YLuO3 (Pnma), neutral vacancy on the yttrium sublattice (VY), yttrium chemical potential at its upper limit
functional: ML-r2SCAN
formation energy E_f: 12.86 eV